Properties predicted by machine learning for materials that may not exist (not simulated directly).

rhombohedral CaIn2C2 [R-3m]
functional: ML-r2SCAN+rVV10
estimated direct gap Eg^dir: 0.84 eV

tetragonal ordered Sc2PSe0.5S0.5 [I-4m2]
functional: ML-r2SCAN meta-GGA
lowest Drude plasma frequency: 4.02 eV